Surrogate-model predictions

| compound | functional | work of separation [J/m^2] |
|---|---|---|
| YbIn(110) grown on ZrGe2(001) | ML-r2SCAN+rVV10 | 2.06 |
| Sc2O2S(0001) grown on SrZn2P2(0001) | ML-r2SCAN+rVV10 | 0.46 |